{"formula": "amorphous Mg–Si–La–O–N (20.8 at.% Mg, 13.7 at.% Si, 9.7 at.% La, 41.2 at.% O and 14.5 at.% N)", "xc": "ML-r²SCAN", "remark": "a learned potential made the glass", "predicted band gap including tail states [eV]": 2.96}